Output of a DFT surrogate for materials that may not exist (not simulated directly):

## TiN(001)/SnO2-ended BaSnO3(001) interface
ML-r2SCAN+rVV10 results
remark: this method failed a lab check
work of separation: 2.03 J/m²

## TiN(001)/ZrSiO4(100) interface
ML-r2SCAN+rVV10 results
remark: this method failed a lab check
work of separation: 0.81 J/m²

## Fe(110) on ZnF2(110) (rutile structure)
ML-r2SCAN+rVV10 results
remark: this method failed a lab check
work of separation: 1.05 J/m²

## Cr(110)/LaGaO3(120) interface
ML-r2SCAN+rVV10 results
remark: this method failed a lab check
work of separation: 2.25 J/m²

## NiAl(110)/HfN(110) interface
ML-r2SCAN+rVV10 results
remark: this method failed a lab check
work of separation: 3.10 J/m²

## Cd(0001) on Ti-ended TiB2(0001) (aluminium diboride structure)
ML-r2SCAN+rVV10 results
remark: this method failed a lab check
work of separation: 3.02 J/m²

## Cd(0001)/BeO(11−20) interface
ML-r2SCAN+rVV10 results
remark: this method failed a lab check
work of separation: 0.39 J/m²

## Pt(001)/LiGaO2(100) interface
ML-r2SCAN+rVV10 results
remark: this method failed a lab check
work of separation: 2.01 J/m²

## Cd(0001)/Ti-ended Ti3AlC2(0001) interface
ML-r2SCAN+rVV10 results
remark: this method failed a lab check
work of separation: 2.92 J/m²

## Zn(0001) on MoN(10−10) (δ-MoN structure)
ML-r2SCAN+rVV10 results
remark: this method failed a lab check
work of separation: 1.21 J/m²

## Re(0001)/AlPO4(10−12) interface
ML-r2SCAN+rVV10 results
remark: this method failed a lab check
work of separation: 1.04 J/m²

## Ru(0001)/Co-ended CoSi(111) interface
ML-r2SCAN+rVV10 results
remark: this method failed a lab check
work of separation: 4.30 J/m²

## Ba(110)/rutile-structured TiO2(110) interface
ML-r2SCAN+rVV10 results
remark: this method failed a lab check
work of separation: 2.39 J/m²

## La(111)/polar orthorhombic hafnia-structured ZrO2(100) interface
ML-r2SCAN+rVV10 results
remark: this method failed a lab check
work of separation: 1.95 J/m²

## K(110)/ZrO2-ended BaZrO3(001) interface
ML-r2SCAN+rVV10 results
remark: this method failed a lab check
work of separation: 0.61 J/m²

## Ag(111)/Ti-ended CaTiO3(010) interface
ML-r2SCAN+rVV10 results
remark: this method failed a lab check
work of separation: 0.83 J/m²

## Fe(110)/OsB2(110) interface
ML-r2SCAN+rVV10 results
remark: this method failed a lab check
work of separation: 4.65 J/m²

## V(110)/TaSi2(11−21) interface
ML-r2SCAN+rVV10 results
remark: this method failed a lab check
work of separation: 4.69 J/m²

## Rh(001)/Sr-ended SrSnO3(010) interface
ML-r2SCAN+rVV10 results
remark: this method failed a lab check
work of separation: 1.18 J/m²

## Ag(111)/KMgF3(110) interface
ML-r2SCAN+rVV10 results
remark: this method failed a lab check
work of separation: 0.44 J/m²

## NiAl(110)/Mo-ended Mo3Si(110) interface
ML-r2SCAN+rVV10 results
remark: this method failed a lab check
work of separation: 3.81 J/m²

## K(110) on MoN(0001) (δ-MoN structure)
ML-r2SCAN+rVV10 results
remark: this method failed a lab check
work of separation: 1.45 J/m²

## W(110) on BaSO4(100) (baryte structure)
ML-r2SCAN+rVV10 results
remark: this method failed a lab check
work of separation: 0.73 J/m²

## Al(001)/diamond-structured C(110) interface
ML-r2SCAN+rVV10 results
remark: this method failed a lab check
work of separation: 4.03 J/m²